Surrogate-model predictions

zincblende ZnS [F-43m], F interstitial adjacent to the vanadium interstitial by ML-estimated HSE06 (remark: shallow levels aren't counted) → transition level above valence band (+1/0) 1.81 eV
hexagonal La2O3, nearest-neighbour configuration of a single Be interstitial and substitutional F on the O site by estimated HSE06 → association energy for F_O(+1) + Be_i(0) → F_O–Be_i(+1) 0.1 eV